Machine-learning estimates, not calculations

ML-predicted HSE06 gives Si at an interstitial site and an extra Cu atom between lattice sites on neighbouring sites in silicon an association energy for Cu_i(0) + Si_i(0) → Cu_i–Si_i(0) of 1.43 eV.

ML-estimated HSE06 predicts that interstitial Cr immediately neighbouring N occupying one O site in alpha-Al2O3 has a binding energy (positive if they attract) (Fermi level at mid-gap) of 1.59 eV.

ML-HSE06 predicts that a strontium atom occupying a titanium site beside arsenic replacing a titanium atom in tetragonal SrTiO3 has an energy lowering upon pairing, As_Ti(+1) + Sr_Ti(0) → As_Ti–Sr_Ti(+1) of 0.32 eV.

ML-HSE06 gives silicon substituting for hafnium paired with a manganese interstitial in monoclinic HfO2 a binding energy when E_F lies at the host's own trapped hole's level of 1.09 eV.

ML-predicted HSE06 predicts that Nb on the Ga sublattice in the first coordination shell of Te occupying one P site in cubic GaP has an energy released by the reaction Nb_Ga(-1) + Te_P(+1) → Nb_Ga–Te_P(0) of 0.81 eV.

ML-predicted HSE06 predicts that a single Al atom replacing Zr immediately neighbouring a single Ag atom replacing Si in ZrSiO4 (I41/amd) has an association energy for Ag_Si(0) + Al_Zr(-1) → Ag_Si–Al_Zr(-1) of 1.12 eV.

surrogate HSE06 predicts that a complex of an Ag_C substitution and interstitial Cr in diamond has a binding energy for Ag_C(-3) + Cr_i(+1) → Ag_C–Cr_i(-2) of 4.84 eV.

ML-estimated HSE06 predicts that I on O's site next to Na on Mg's site in MgO (Fm-3m) has a complex binding energy for total charge 0 of 0.76 eV.

ML-HSE06 gives the F_N-Y_Ga complex in wurtzite GaN (P63mc) a stabilization energy of the pair in F_N(0) + Y_Ga(0) → F_N–Y_Ga(0) of 0.8 eV.

surrogate HSE06 predicts that Ba substituting for Zn paired with Zr on the Zn sublattice at nearest-neighbour distance in wurtzite ZnO has a binding energy with the Fermi level at the conduction band's bottom of 0.13 eV.

ML-predicted HSE06 gives Na on Zr's site next to Si on Hf's site in HfZrO4 (Pc) (an ordered alloy) an association energy for Na_Zr(-1) + Si_Hf(0) → Na_Zr–Si_Hf(-1) of 1.28 eV.

ML-predicted HSE06 predicts that interstitial Li beside Cu in place of one Zr atom in baddeleyite (ZrO2) has an association energy for Cu_Zr(-1) + Li_i(+1) → Cu_Zr–Li_i(0) of 1.11 eV.

ML-HSE06 gives a nearest-neighbor pair of interstitial fluorine and beryllium on the silicon site in alpha-quartz SiO2 an energy released by the reaction Be_Si(-2) + F_i(-1) → Be_Si–F_i(-3) of -1.7 eV.

estimated HSE06 predicts that interstitial Co adjacent to the As_N substitutional defect in cubic BN has an association energy for As_N(0) + Co_i(0) → As_N–Co_i(0) of 0.58 eV.

ML-estimated HSE06 predicts that Mg on the Ga site paired with a Mn interstitial in zinc-blende GaAs has a binding energy with pair and constituents neutral of 1.41 eV.

ML-HSE06 gives the Ba_Zn-Be_Zn pair in InGaZnO4 (P2/m) (an ordered alloy) a binding energy for all-neutral constituents of 0.49 eV.